Machine-learning estimates for possibly hypothetical materials (not calculations).

When orthorhombic Na2MgSiSe2S2 (C222_1, No. 20) is calculated with ML-r2SCAN+rVV10, the estimated smallest direct band-gap energy Eg,dir is 3.26 eV.
We ran ML-r2SCAN shifted to the HSE06 gap on Na2Ta2BSO3F7 (P-1) and found that its refractive index extrapolated to infinite wavelength is 1.66.